Surrogate-model predictions

With estimated r²SCAN+rVV10, we obtain for the P6₃/mmc Ho(0001)/Pnma HfSi(110) interface a work per unit area to separate the interface into two free surfaces of 2.88 J m-2.
Calculations on Os(0001) on top of Mo-terminated SrMoO₃(001) (cubic perovskite structure) with estimated r²SCAN+rVV10 (remark: this method has passed no lab check, and failed one on pairs that react) yield a reversible work per unit area to separate the interface into two free surfaces of 2.93 J m-2.
Calculations on the I4/m Ti₅Se₄(110)/Pnnm PtGe₂(010) interface with estimated r²SCAN+rVV10 yield a work per unit area to separate the interface into two free surfaces of 1.06 J m-2.
Calculations on the Cmcm ZrSi₂(010)/Fd3̄m Ge(110) interface with estimated r²SCAN+rVV10 (remark: this method failed a lab check: work of separation) yield a work per unit area to separate the interface into two free surfaces of 2.5 J m-2.
With estimated r²SCAN+rVV10, we obtain for the I4/mmm In(110)/Pmmn Ag₃Sn(001) interface a work per unit area to separate the interface into two free surfaces of 1.18 J m-2.
With estimated r²SCAN+rVV10, we obtain for F-43m BAs(111)B on P-3m1 Nd2O2Se(0001) a work per unit area to separate the interface into two free surfaces of 1.28 J m-2.
Calculations on P213 PtAl(111) on P41212 SiO2(001) with estimated r²SCAN+rVV10 (remark: this method failed a lab check: work of separation) yield a work per unit area to separate the interface into two free surfaces of 2.05 J m-2.
With estimated r²SCAN+rVV10, we obtain for the P4₁32 Nb₃Al₂C(110)/Fm3̄m La(111) interface a work per unit area to separate the interface into two free surfaces of 3.03 J m-2.